Predictions of a model fitted to DFT for possibly hypothetical materials (not first-principles results)

When the (10-10) surface of Sc4FN3 (P63/mmc) is calculated with ML-r2SCAN+rVV10, the work function is 2.76 eV.